These calculated values have been blurred a little, so none is exact.

Estimated segregation energy ΔE_seg vs. bulk for P_Si at the a-Co0.50Si0.50/Si contact (sample 1, plane 2, site 2, neighbours: 1 Co, 4 Si) (approximate r²SCAN (Ansatz, on VASP's structure)): about -0.84 eV.
Q: What is the approximate r²SCAN (Ansatz, on VASP's structure, spin orbit: False) segregation energy ΔE_seg vs. bulk for an atom of tin inserted among 2 Ti and 8 Si neighbours in a void of the amorphous Ti0.33Si0.67 contact film on Si (sample no. 1, site no. 1)? A: about 1.42 eV.
At the approximate r²SCAN (VASP, relaxed) level, the segregation energy ΔE_seg vs. bulk for substitutional P on Si site 1 of plane 2, with 4 Si nearest neighbors, in sample 2 of an amorphous Co0.50Si0.50 contact to Si is about -0.89 eV.
For a system consisting of B for Ge in the film (site 5, with 5 Ti and 3 Ge as neighbours) at a contact of amorphous Ti0.50Ge0.50 on Ge, sample 3, the approximate r²SCAN (VASP, relaxed) segregation energy ΔE_seg vs. bulk is about 0.4 eV.
Entry for substitutional Sb on Si site 2 of plane 4, with 4 Si nearest neighbors, in sample 1 of an amorphous Pt0.50Si0.50 contact to Si: approximate HSE06 + SOC segregation energy ΔE_seg vs. bulk = about -0.6 eV.
For the segregation energy ΔE_seg vs. bulk for the arsenic dopant replacing silicon at film site 1, next to 3 Ti and 2 Si atoms, in sample 7 of an amorphous Ti0.50Si0.50 contact to silicon, the approximate HSE06 + SOC value is -1.3 eV.
For Sn for Ge in plane 1 (site 3, with 1 Ni, 1 Ge and 2 Si as neighbours) at a contact of amorphous Ni0.50(Si,Ge)0.50 on Si0.5Ge0.5, sample 2, the segregation energy ΔE_seg vs. bulk at the approximate r²SCAN (VASP, unrelaxed, k points: 4, spin orbit: False) level of theory is about -0.37 eV.
The segregation energy ΔE_seg vs. bulk obtained with approximate HSE06 (VASP, unrelaxed) for Ga_Si at the a-Ti0.50(Si,Ge)0.50/Si0.5Ge0.5 interface (wide sample 1, layer 3, site 1, nearest neighbors: 2 Ge, 2 Si) is about -0.09 eV.
Applied to P_Si at the a-Ti0.50(Si,Ge)0.50/Si0.5Ge0.5 interface (wide sample 3, layer 4, site 2, nearest neighbors: 1 Ge, 3 Si), approximate HSE06 + SOC gives the segregation energy ΔE_seg vs. bulk as -1.13 eV.
